ML-r2SCAN+rVV10 with HSE06 band edges predicts that NiSi₂(110)/single-layer WSe₂ (remark: this method failed a lab check) has an electron barrier of 1.22 eV.
ML-r2SCAN predicts that crystalline TaWN2 on amorphous ZrO2 (remark: a learned potential made the glass) has a unrelaxed work of separation of 1.37 J/m².
ML-r2SCAN+rVV10 and HSE06 predicts that C₈H₁₀Br₂MnBi₄O₂ (C2/c, no. 15) has an electronic permittivity of 4.72.
ML-r2SCAN gives a (100) slab of TeSeO₄ (Pmc2₁, no. 26) an ionization potential of 6.98 eV.